Output of a DFT surrogate for materials that may not exist (not simulated directly).

[ML-r2SCAN] ReFe15P64 (space group C2), at 300 K: κL (isotopically pure) = 22.8 W/(m K)
[ML-r2SCAN] InLa2RuO6 (space group #14), T = 300 K: κL (isotopically pure) = 4.3 W/(m K)
[ML-r2SCAN+rVV10] KCu2TaS4 (space group #40), T = 300 K: κL (isotopically pure) = 0.59 W/(m K)
[ML-r2SCAN+rVV10] Cs5AgBi2 (space group #166): κL (avg., isotopically pure, 300 K, r2SCAN-BTE) = 0.34 W/(m K)
[ML-r2SCAN+rVV10] Mg2GeSe4 (space group #82), T = 300 K: κL (isotopically pure) = 5.3 W/(m K)
[ML-r2SCAN] Cu2CoSiMnSe3 (space group #8), T = 300 K: κL (isotopically pure) = 3.8 W/(m K)
[ML-r2SCAN] TiBiO4 (space group #52): κL (avg., isotopically pure, 300 K, r2SCAN-BTE) = 2.79 W/(m K)
[ML-r2SCAN] NaInF4 (space group #143), temperature: 300: κL (avg., isotopically pure, 300 K, r2SCAN-BTE) = 1.64 W/(m K)
[ML-r2SCAN] SrS2 (space group #62): κL (avg., isotopically pure, 300 K, r2SCAN-BTE) = 2.49 W/(m K)
[ML-r2SCAN] Na2LiIrO4 (space group #65), T = 300 K: κL (isotopically pure) = 7.0 W/(m K)
[ML-r2SCAN] RaLa6BiMo2O15 (space group #146): κL (avg., isotopically pure, 300 K, r2SCAN-BTE) = 2.11 W/(m K)
[ML-r2SCAN+rVV10] Cs2ZnInGeSb3 (space group #156): κL (avg., isotopically pure, 300 K, r2SCAN-BTE) = 1.23 W/(m K)
[ML-r2SCAN] ordered Mg0.875Cd0.125O (space group #166), temperature: 300: κL (avg., isotopically pure, 300 K, r2SCAN-BTE) = 14.2 W/(m K)
[ML-r2SCAN] PdP2O7 (space group P-1), at 300 K: κL (isotopically pure) = 8.6 W/(m K)
[ML-r2SCAN+U] NiMnP2O7 (space group #36), T = 300 K: κL (isotopically pure) = 2.90 W/(m K)
[ML-r2SCAN] SrCuTeRhS5 (space group R3m), at 300 K: κL (isotopically pure) = 1.25 W/(m K)